Machine-learning estimates, not calculations

wurtzite GaN, Zn on the Ga site neighboring Zr on the Ga site / surrogate HSE06 / binding energy (positive if they attract) (Fermi level at mid-gap) 0.57 eV